Surrogate-model predictions

{"formula": "beta-gallium sesquioxide", "case": "(v_Ga–O_i) defect complex", "xc": "ML-estimated HSE", "binding energy of the complex for (v_Ga–O_i)^{2+} formed from v_Ga^{+} + O_i^{+} (positive if bound) [eV]": 1.82}